At the ML-r2SCAN+rVV10 level, SrAlGaTe3S (P4/nbm) (at 300 K) shows a Wigner coherence term as a percentage of total κ$_L$ of 4.5.